# Surrogate-model predictions for real and hypothetical materials

Q: What does ML-r²SCAN+rVV10 give for 91HfO2–9GeO2 glass (mol%) (remark: a learned potential made the glass)?
A: The Young's modulus is 144 GPa.

Q: What does ML-DFT-r2SCAN give for glassy Ti68Co21B11 (remark: a learned potential made the glass; the modulus is about 15% above a fully relaxed glass's)?
A: The Young's modulus is 115 GPa.

Task: estimate the ML-r²SCAN+rVV10 result for 54Bi2O3–46Ta2O5 glass (mol%) (remark: a learned potential made the glass).
Answer: Young's modulus 65 GPa

Task: estimate the ML-r²SCAN+rVV10 result for 88SiO2–12ZnO glass (mol%) (remark: a learned potential made the glass).
Answer: Young's modulus 63 GPa

Task: estimate the ML-r²SCAN+rVV10 result for 45BaO–38HfO2–17ZrO2 glass (mol%) (remark: a learned potential made the glass).
Answer: Young's modulus 71 GPa

Task: estimate the ML-r²SCAN+rVV10 result for C36H21Si43 glass (2.325 g/cc) (remark: a learned potential made the glass).
Answer: Young's modulus 172 GPa

Task: estimate the ML-DFT-r2SCAN result for glassy Ni83B8Si9 (remark: a learned potential made the glass; the modulus is about 15% above a fully relaxed glass's).
Answer: Young's modulus 125 GPa

Task: estimate the ML-r²SCAN+rVV10 result for 60TiO2–31SiO2–9ZrO2 glass (mol%) (remark: a learned potential made the glass).
Answer: Young's modulus 94 GPa

Q: What does ML-r²SCAN+rVV10 give for Ge36Sb16Se48 glass (remark: a learned potential made the glass)?
A: The Young's modulus is 27.6 GPa.

Q: What does ML-r²SCAN+rVV10 give for 91.6SiO2–5.3Na2O–3.2TiO2 glass (mol%) (remark: a learned potential made the glass)?
A: The Young's modulus is 62 GPa.

Q: What does ML-r²SCAN+rVV10 give for amorphous Ge33As5S62 (remark: a learned potential made the glass)?
A: The Young's modulus is 19.4 GPa.

Task: estimate the ML-r²SCAN+rVV10 result for Ge16Se65Te19 glass (remark: a learned potential made the glass).
Answer: Young's modulus 14.6 GPa

Q: What does ML-DFT-r2SCAN give for glassy Y55Cu29Ti9Si7 (remark: a learned potential made the glass; the modulus is about 15% above a fully relaxed glass's)?
A: The Young's modulus is 49.3 GPa.

Q: What does ML-r²SCAN+rVV10 give for Y0.57Hf0.43O1.29N0.283 glass (remark: a learned potential made the glass)?
A: The Young's modulus is 125 GPa.

Task: estimate the ML-r²SCAN+rVV10 result for amorphous Ag33S67 (remark: a learned potential made the glass).
Answer: Young's modulus 31.0 GPa

Task: estimate the ML-r²SCAN+rVV10 result for 60.4ZnO–29.7ZrO2–9.9La2O3 glass (mol%) (remark: a learned potential made the glass).
Answer: Young's modulus 97 GPa

Q: What does ML-r²SCAN+rVV10 give for Hf0.73Al0.19Zr0.08O1.248N0.438 glass (remark: a learned potential made the glass)?
A: The Young's modulus is 161 GPa.

Task: estimate the ML-DFT-r2SCAN result for W64B31N5 glass (remark: a learned potential made the glass; the modulus is about 15% above a fully relaxed glass's).
Answer: Young's modulus 287 GPa

Q: What does ML-r²SCAN+rVV10 give for C71H29 glass (1.858 g/cc) (remark: a learned potential made the glass)?
A: The Young's modulus is 142 GPa.

Task: estimate the ML-DFT-r2SCAN result for amorphous Fe63Nb15La22 (remark: a learned potential made the glass; the modulus is about 15% above a fully relaxed glass's).
Answer: Young's modulus 64 GPa

Q: What does ML-r²SCAN+rVV10 give for La0.55Zr0.45O0.863N0.575 glass (remark: a learned potential made the glass)?
A: The Young's modulus is 93 GPa.

Q: What does ML-r²SCAN+rVV10 give for amorphous Ti65Y17Si12Ta6 oxide (remark: a learned potential made the glass)?
A: The Young's modulus is 113 GPa.

Task: estimate the ML-r²SCAN+rVV10 result for Ge31Se36Te33 glass (remark: a learned potential made the glass).
Answer: Young's modulus 18.5 GPa

Task: estimate the ML-r²SCAN+rVV10 result for amorphous Sb46Zn10Se28Te16 (remark: a learned potential made the glass).
Answer: Young's modulus 25.7 GPa